Calculated results with some random noise added

rock-salt MgO, substitutional B on the Mg site as a nearest neighbour of substitutional F on the O site; approximate HSE06 (remark: B_Mg–F_O can rearrange into a lower defect); 0/-1 thermodynamic level (from VBM): 6.13 eV
bromellite (BeO), H_i defect and the Be monovacancy on neighbouring sites; approximate HSE06; -1/-3 level, VBM-referenced: 7.74 eV
zinc-blende InP in F-43m, first-neighbour pair formed by a single Sn atom replacing In and Se substituting for P; approximate HSE06; location of ε(+2/+1) above the valence band edge: 0.96 eV
wurtzite AlN, nearest-neighbor pair of Si on the Al site and a C atom occupying a N site; approximate HSE06; thermodynamic +2/+1 level above the valence band: 0.29 eV
monoclinic HfO2, Ca_Hf-N_O pair; approximate HSE06; +3/+2 thermodynamic level (from VBM): 0.63 eV
alpha-quartz SiO2 in P3221, complex of a single C atom replacing O and the P_Si substitutional defect at nearest-neighbour separation; approximate HSE06; ε(+1/0) referenced to the valence band edge: 3.2 eV
CaF2 in Fm-3m, single H interstitial with La at a site normally held by Ca as its nearest neighbour; approximate HSE06 (remark: the host may rearrange around La_Ca–H_i(-1)); transition level above valence band (0/-1): 8.29 eV
α-Al2O3, nearest-neighbor pair of titanium at an aluminum site and substitutional carbon on the oxygen sublattice; approximate HSE06; thermodynamic -1/-2 level above the valence band: 7.02 eV
4H-SiC, V_Si vacancy; approximate HSE06 (remark: v_Si can rearrange into a lower defect); transition level above valence band (-2/-3): 2.37 eV
bulk 2H-MoS2, vacancy of Mo next to a vacancy of Mo; approximate HSE06 (remark: v_Mo–v_Mo(-1) can rearrange into a lower defect; v_Mo–v_Mo can rearrange into a lower defect; the host may rearrange around v_Mo–v_Mo(-1)); 0/-1 thermodynamic level (from VBM): 0.17 eV
β-Si3N4, P substituting for Si next to an empty Si lattice site; approximate HSE06 (remark: the host may rearrange around P_Si–v_Si(-1); the host may rearrange around P_Si–v_Si(-2); P_Si–v_Si can rearrange into a lower defect); ε(-1/-2) − E_V: 2.87 eV
hafnon (HfSiO4), first-neighbour pair formed by an interstitial H atom and Y at a site normally held by Hf; approximate HSE06; transition level for +1/0 relative to the VBM: 0.41 eV
rutile GeO2, 1NN complex of substitutional Si on the Ge site with the Ge vacancy; approximate HSE06 (remark: the host may rearrange around Si_Ge–v_Ge(0); Si_Ge–v_Ge can rearrange into a lower defect); 0/-2 thermodynamic level (from VBM): 1.44 eV
bulk 2H-WS2, complex of C in place of one S atom and C on the S site; approximate HSE06; transition level for -1/-2 relative to the VBM: 1.35 eV
2H-WSe2 in P63/mmc, vacancy on the W sublattice in the first coordination shell of Mo at a site normally held by W; approximate HSE06; transition level for -1/-2 relative to the VBM: 0.83 eV
cubic In2O3, complex of nitrogen at an oxygen site and a H_i interstitial; approximate HSE06 (remark: N_O–H_i(+6) is lower with its parts further apart; N_O–H_i(+6) may not be converged; N_O–H_i(+4) may not be converged; the host may rearrange around N_O–H_i(+6)); energy of the +6/+4 transition above the valence band top: -0.29 eV
C in Fd-3m, nearest-neighbor pair of a P_C substitution and As at a C site; approximate HSE06 (remark: As_C–P_C(0) has rearranged away from the named sites; the host may rearrange around As_C–P_C(0)); +2/0 charge-state transition energy above the VBM: 2.96 eV
h-BN in P63/mmc, V_B vacancy beside an O atom occupying a N site; approximate HSE06; transition level above valence band (-1/-2): 3.86 eV
monoclinic Ga2O3, Cl on O's site next to S on O's site; approximate HSE06 (remark: Cl_O–S_O(+5) may not be converged); ε(+5/+3) referenced to the valence band edge: 1.24 eV
bixbyite Sc2O3, F in place of one O atom paired with substitutional N on the O sublattice; approximate HSE06; transition level above valence band (-1/-2): 5.44 eV
wurtzite GaN, Mn_Ga-Zn_Ga complex; approximate HSE06; thermodynamic 0/-1 level above the valence band: 1.04 eV
diamond cubic Si in Fd-3m, complex of a Pt atom occupying a Si site and a C_i interstitial; approximate HSE06 (remark: Pt_Si–C_i can rearrange into a lower defect; at or just beyond a band edge in HSE06); (-1/-2) level measured from the valence band maximum: 0.64 eV
zinc-blende GaP in F-43m, nearest-neighbour configuration of Si occupying one Ga site and the V_P defect; approximate HSE06 (remark: Si_Ga–v_P can rearrange into a lower defect); (+2/0) level measured from the valence band maximum: 0.62 eV
monoclinic ZrO2 in P21/c, substitutional Cl on the O sublattice; approximate HSE06; thermodynamic charge transition level (0/-1) from the valence band: 5.55 eV
Hf0.5Zr0.5O2 in hafnia's polar orthorhombic form, with Hf and Zr in alternate (001) planes, Ta on Hf's site next to a vacancy of Zr; approximate HSE06 (remark: Ta_Hf–v_Zr(+1) can rearrange into a lower defect; the host may rearrange around Ta_Hf–v_Zr(+1); the host may rearrange around Ta_Hf–v_Zr(0); Ta_Hf–v_Zr can rearrange into a lower defect); +1/0 level relative to the VBM: 2.05 eV
rhombohedral LaAlO3 in R-3c, nearest-neighbor pair of an oxygen vacancy and the lanthanum vacancy; approximate HSE06; transition level above valence band (-1/-2): 3.79 eV
In0.5Ga0.5As, with In and Ga in alternate (001) planes (the real alloy is mostly random), nearest-neighbor pair of the indium vacancy and tin in place of one indium atom; approximate HSE06 (remark: Sn_In–v_In can rearrange into a lower defect; at or just beyond a band edge in HSE06); transition level above valence band (+1/0): -0.05 eV
hexagonal La2O3 in P-3m1, O monovacancy next to a single Al atom replacing La; approximate HSE06; -1/-2 level, VBM-referenced: 4.84 eV
rutile SnO2, one Ga atom in place of a host Sn atom directly beside a single Ga atom replacing Sn; approximate HSE06; thermodynamic -1/-2 level above the valence band: 1.92 eV
zinc-blende SiGe, first-neighbour pair formed by substitutional B on the Ge site and the V_Si defect, an ordered alloy; approximate HSE06; position of the -1/-2 level above the VBM: 1.14 eV